These notes report only estimates from a machine-learned model of what the named methods would give, not calculations or measurements. Some random noise has been added.

Density functional theory with estimated r2SCAN+rVV10 puts the relaxed work of separation for a film of CuAu(101) on rhombohedral perovskite-type LaAlO3(10-10) with O at an areal density of 5.0 nm^-2 at the interface (remark: this method failed a lab check: a work of adhesion's change between two substrates) at about 1.30 J/m2.
System: the interface between Pd(111) and baddeleyite-type HfO2(111) containing an amount of N equivalent to 0.67 ML (remark: not checked against measurements); functional: estimated r2SCAN; relaxed work of separation (impurity left on the energetically preferred surface): 0.0 J/m².
Checked the estimated HSE06 binding energy (drop in energy from two distant neutral defects to one neutral pair) for interstitial Ag immediately neighbouring Fe at a site normally held by Ge in germanium and got 1.8 eV.
Estimated HSE06 predicts the association energy (energy released on pairing, with all species neutral) for a defect pair in bulk 2H-WS2 with an extra Hf atom between lattice sites next to one Zn atom in an interstitial position to be 0.7 eV.
Here the pair binding energy for the nearest-neighbour configuration of Au occupying one Ga site and Cu substituting for Ga in wurtzite GaN (remark: all defects neutral) is given by estimated HSE06 as 0.9 eV.
